Estimates, from a fitted model

YbAsO₃ possesses an ML-estimated average volume per atom of 13.54 Å³.
Fe₄Mn₃DyO₁₂ possesses an ML-estimated average volume per atom of 10.21 Å³.
BaCsI3 possesses an ML-estimated average volume per atom of 49.3 Å³.
Ni₃Sc possesses an ML-estimated average volume per atom of 12.82 Å³.